ML-r2SCAN+rVV10 gives CaEuPI [R3m, #160] an atomic volume of 30 A^3/atom.